Surrogate-model predictions

- 4H-carborundum, beryllium–scandium complex (BeC–ScSi): ML-estimated HSE (remark: shallow levels aren't counted) charge-state transition level (1+/0) under the CBM 2.66 eV
- tetragonal rutile tin(IV) oxide, complex of a hydrogen interstitial defect and a vanadium interstitial defect: ML-estimated HSE (remark: shallow levels aren't counted) charge-state transition level (3+/2+) referenced to the VBM 1.92 eV
- BAs (space group F-43m), Te migration by the interstitial mechanism, zinc-blende, charge 0: estimated r²SCAN migration barrier 1.76 eV
- tetragonal zirconium(IV) oxide (space group No. 137), interstitial vanadium diffusion, tetragonal, doubly positive: surrogate r²SCAN migration barrier 2.29 eV
- alpha-quartz SiO2 (space group P3221), Al on Si's site next to Br on O's site: surrogate HSE association energy (energy released on pairing) for Al<sub>Si</sub>′ + Br<sub>O</sub>′ → (Al<sub>Si</sub>-Br<sub>O</sub>)′′ -0.52 eV
- beta-Ga2O3 (space group C2/m), C on Ga's site next to Sc on Ga's site: ML-estimated HSE association energy (energy released on pairing) for C<sub>Ga</sub><sup>•</sup> + Sc<sub>Ga</sub><sup>×</sup> → (C<sub>Ga</sub>-Sc<sub>Ga</sub>)<sup>•</sup> 0.28 eV
- wurtzite gallium mononitride, nitrogen–tin complex (NGa–SnGa): estimated HSE association energy (energy released on pairing) for Fermi level at the valence band maximum -0.8 eV
- diamond-cubic germanium (space group No. 227), cobalt–sodium complex (Co<sub>i</sub>–Na<sub>i</sub>): estimated HSE (remark: shallow levels aren't counted) charge-state transition level (2+/0) referenced to the VBM 0.65 eV
- C-type yttrium sesquioxide, copper–oxygen complex (Cu<sub>i</sub>–O<sub>i</sub>): ML-HSE association energy (energy released on pairing) for Fermi level in the middle of the gap 0.79 eV
- monoclinic hafnium(IV) oxide, manganese–niobium complex (MnHf–NbHf): ML-predicted HSE (remark: shallow levels aren't counted) charge-state transition level (2+/1+) referenced to the VBM 0.88 eV
- alpha-Al2O3 (space group R-3c), Zn on Al's site next to interstitial Fe: estimated HSE (remark: shallow levels aren't counted) charge-state transition level (1+/0) referenced to the VBM 3.63 eV
- zinc-blende gallium monoarsenide, barium–tin complex (BaGa–SnGa): estimated HSE (remark: shallow levels aren't counted) charge-state transition level (2+/1+) referenced to the VBM 0 eV
- beta-trisilicon tetranitride, silicon–yttrium complex (SiN–YSi): ML-predicted HSE association energy (energy released on pairing) for neutral pair from neutral constituents 3.59 eV
- hexagonal tantalum(III) nitride (space group No. 187), titanium–vacancy pair moving on the nitrogen sublattice, WC-type: ML-r²SCAN migration barrier 4.96 eV
- bixbyite In2O3 (space group Ia-3), Fe on In's site next to interstitial F: ML-predicted HSE association energy (energy released on pairing) for neutral pair from neutral constituents 0.29 eV
- α-calcium difluoride, chlorine–chlorine complex (ClF–ClF): ML-estimated HSE (remark: shallow levels aren't counted) charge-state transition level (3+/2+) referenced to the VBM 0.63 eV
- MgO (space group Fm-3m), Li on Mg's site next to interstitial C: ML-estimated HSE association energy (energy released on pairing) for Li<sub>Mg</sub>′ + C<sub>i</sub><sup>•</sup> → (Li<sub>Mg</sub>-C<sub>i</sub>)<sup>×</sup> 1.2 eV
- alpha-quartz germanium(IV) oxide, strontium–copper complex (Sr<sub>Ge</sub>–Cu<sub>i</sub>): ML-HSE association energy (energy released on pairing) for Fermi level in the middle of the gap 2.2 eV
- zinc-blende gallium(III) antimonide, complex of arsenic replacing antimony and a vanadium interstitial defect: ML-HSE (remark: shallow levels aren't counted) charge-state transition level (1+/0) referenced to the VBM 0.59 eV
- tetragonal hafnium(IV) silicate (space group No. 141), Se<sub>i</sub> diffusion, zircon-type, net charge +6: ML-r²SCAN migration barrier 2.04 eV
- romarchite (tin(II) oxide), molybdenum–sulfur complex (MoSn–SO): surrogate HSE (remark: shallow levels aren't counted) charge-state transition level (2+/1+) referenced to the VBM 0.35 eV
- rutile titanium(IV) oxide (space group No. 136), sulfur–yttrium complex (SO–YTi): ML-HSE (remark: shallow levels aren't counted) charge-state transition level (7+/5+) referenced to the VBM 0.64 eV
- zinc-blende aluminium arsenide, magnesium–vacancy complex (MgAl–VAs): ML-estimated HSE (remark: shallow levels aren't counted) charge-state transition level (0/1-) referenced to the VBM 1.61 eV
- zinc-blende Si<sub>0.5</sub>Ge<sub>0.5</sub>, iron–scandium complex (FeGe–ScGe), an ordered alloy: surrogate HSE association energy (energy released on pairing) for Fe<sub>Ge</sub><sup>•</sup> + Sc<sub>Ge</sub>′ → (Fe<sub>Ge</sub>-Sc<sub>Ge</sub>)<sup>×</sup> 0.42 eV